Approximate values: calculated results with some random noise added.

The W_sep (unrelaxed) that approximate r2SCAN meta-GGA assigns to a-HfO₂ covered by crystalline AgMo, interfacial oxygen 4.5 nm⁻² (remark: a learned potential made the glass) is about 1.81 J m-2.
Modelling monolayer arsenene on VS2 with approximate r2SCAN+rVV10, one finds that the Wad (unrelaxed) is about 0.41 J m-2.
The approximate r2SCAN meta-GGA number for the W_sep (unrelaxed) of a-Al₂O₃ covered by largely disordered AlIr, interfacial oxygen 2 nm⁻² (remark: a learned potential made the glass) is 3.51 J m-2.
In approximate r2SCAN meta-GGA, the W_sep (unrelaxed) associated with a-HfSiO₄ covered by crystalline IrPt (remark: a learned potential made the glass) is about 0.96 J m-2.
We consider monolayer SnSe2 on RhTe2, for which the approximate r2SCAN+rVV10 Wad (unrelaxed) is 0.52 J m-2.
